A fitted model's guesses

formula, space group, system, theory, remark, result
trigonal CoCr4Te8, P-3m1, -, ML-DFT-r2SCAN, -, G 24 GPa
fcc Pd (110)/tetragonal ScVO4 (101) stack, -, -, ML-r2SCAN+rVV10 with HSE06 band edges, this method failed a lab check, electron Schottky barrier 0.9 eV
orthorhombic CaC2O4, Pmna, H_i, ML-r2SCAN with HSE06 band edges, further charges may be stable, (0/1-) thermodynamic transition level above the valence band edge 4.1 eV
orthorhombic K2MgZnP2 (010) surface, Ibam, -, ML-r2SCAN+rVV10, -, surface energy 0.3 J m⁻²
monoclinic CeY3S6, P2_1/m, -, ML-r2SCAN+rVV10, -, bulk modulus B_0 77 GPa
amorphous Eu31Al25Ta24Si20 oxide, -, -, ML-DFT-r2SCAN, a learned potential made the glass, energy of formation (E_form) -3.1 eV per atom
orthorhombic Pu3Si2Ge5F35, Pmma, -, ML-r2SCAN+U, -, formation energy from the elements -3.2 eV per atom
"In0.5625Al0.125Ga0.3125As/In0.8125Al0.1875As0.0625P0.9375 heterojunction, (001) orientation, at the in-plane lattice constant of In0.375Al0.625As", -, -, ML-HSE06 with spin–orbit coupling, this method failed a lab check, conduction band offset (In0.8125Al0.1875As0.0625P0.9375 relative to In0.5625Al0.125Ga0.3125As) 0.4 eV
1L PtS2/Co (10-10), -, -, ML-r2SCAN+rVV10, -, ideal work of separation (unrelaxed) 2.1 J m⁻²
tetragonal MgFeS2, P-4m2, 300 K, ML-r2SCAN+rVV10, -, isotopically pure κ_ph 18 W m⁻¹ K⁻¹
Zn2BeO3, Imm2, -, "ML-HSE06 with spin-orbit coupling where it matters, averaged at 300 K, over all directions", -, direction-averaged hole mass from HSE06 1.3 m₀
"a-Zr–Ni–Ta (57 at.% Zr, 26 at.% Ni and 17 at.% Ta)", -, -, ML-DFT-r2SCAN, a learned potential made the glass, mass density ρ_m 8.6 g/cm3
cubic Ni21TlB20, Pm-3m, -, ML-DFT-r2SCAN, -, predicted band-gap energy 0.0 eV
"non-crystalline Ge–As–Te (9 at.% Ge, 7 at.% As and 84 at.% Te)", -, -, ML-r2SCAN+rVV10, a learned potential made the glass, mass density ρ_m 5.6 g/cm3
"non-crystalline Ge–Sb–Se–S (32 at.% Ge, 18 at.% Sb, 37 at.% Se and 13 at.% S)", -, -, ML-r2SCAN+D3, a learned potential made the glass, predicted band gap (tail states excluded) 1.4 eV
"In0.125Al0.25Ga0.625Sb/GaSb0.875As0.125 heterojunction, (001) orientation, at the in-plane lattice constant of AlSb", -, -, ML-HSE06 with spin–orbit coupling, this method failed a lab check, valence band offset (In0.125Al0.25Ga0.625Sb relative to GaAs0.125Sb0.875) -0.1 eV
monoclinic Pt4OC (100) surface, P2_1/c, -, ML-r2SCAN+rVV10, -, E_vac − E_F 5.8 eV
orthorhombic Be2AlPN4, Pnma, -, ML-r2SCANh, -, ε_∞ 4.1
trigonal TlAgRhF6, P312, -, ML-r2SCAN+rVV10, -, predicted band-gap energy 0.0 eV
orthorhombic TmY2Te4 (190) surface, Cmcm, -, ML-r2SCAN+rVV10, -, surface energy 0.6 J m⁻²
tetragonal Cu2ZnGeS4, I-42m, "N_S, at the chemical potential limit most favorable to the defect", ML-r2SCAN with HSE06 band edges, further charges may be stable, energy of defect formation with the Fermi level at the gap centre 2.3 eV
In0.1875Ga0.8125As0.6875Sb0.3125/AlSb on GaSb(001), -, -, ML-HSE06 with spin–orbit coupling, this method failed a lab check, conduction band offset (AlSb relative to In0.1875Ga0.8125As0.6875Sb0.3125) 1.1 eV
monoclinic TaNbSiTe4, P2_1/c, -, ML-r2SCAN+rVV10, -, G 28 GPa
"CaSnO3/Ag0.5K0.5TaO3 heterojunction, (001) orientation, at the in-plane lattice constant of Na0.5Ag0.5NbO3", -, -, an ML model of a dielectric-dependent hybrid with spin–orbit coupling, this method failed a lab check, valence band offset (CaSnO3 relative to K0.5Ag0.5TaO3) -1.0 eV
monoclinic SrTiV2O8 (110) surface, C2/m, -, ML-r2SCAN+rVV10, -, surface energy 0.8 J m⁻²
non-crystalline phosphorus silicon oxide (Si/(P+Si) = 0.31), -, -, ML-r2SCAN+rVV10, a learned potential made the glass, mass density ρ_m 2.5 g/cm3
HfOs on BAs(001), -, -, ML-r2SCAN with HSE06 band edges, this method failed a lab check, electron Schottky barrier 1.1 eV
triclinic CaCu(CO3)2 (010) surface, P-1, -, ML-DFT-r2SCAN, -, IP 6.4 eV
Al2GeO5, P-1, -, ML-DFT-HSE06, -, formation energy from the elements -2.6 eV per atom
monoclinic CuSnO3 (001) surface, P2_1/c, from the bulk band edges, ML-DFT-r2SCAN, -, IP 6.4 eV
monoclinic Cu2CdSnSe2S2, C2, Dy_Cd, ML-r2SCAN with HSE06 band edges, further charges may be stable; 4f levels left out, (1+/0) thermodynamic transition level above the valence band edge 0.8 eV
hexagonal Ag2MnSnS4, P6_3, Al_Mn, ML-r2SCAN+rVV10 with HSE06 band edges, further charges may be stable, (0/1-) thermodynamic transition level above the valence band edge 1.7 eV